These calculated values have been blurred a little, so none is exact

According to approximate HSE06 hybrid DFT, W on In's site next to a vacancy of Ga in InGaZnO4 (P2/m) (an ordered alloy) (remark: W_In–v_Ga(0) can rearrange into a lower defect; W_In–v_Ga can rearrange into a lower defect; the host may rearrange around v_Ga(0); v_Ga can rearrange into a lower defect) has an association energy (neutral pair from neutral constituents, isolated defects minus complex) of 5.95 eV.

At the approximate HSE06 hybrid DFT level, Ga_Si–Al_Si in quartz (silicon dioxide) (P3_221) (remark: the host may rearrange around Al_Si–Ga_Si(+1)) shows an association energy ((Al_Si–Ga_Si)[+] formed from Al_Si[+] + Ga_Si[0], isolated defects minus complex) of 0.24 eV.

At the approximate HSE06 hybrid DFT level, Hf_Al–Be_Al in aluminum nitride shows an association energy (neutral pair from neutral constituents, isolated defects minus complex) of 4.69 eV.

According to approximate HSE06 hybrid DFT, Va_Al–N_O in theta-aluminum oxide (remark: N_O–v_Al can rearrange into a lower defect) has an association energy ((N_O–Va_Al)[+] formed from N_O[+] + Va_Al[0], isolated defects minus complex) of 4.14 eV.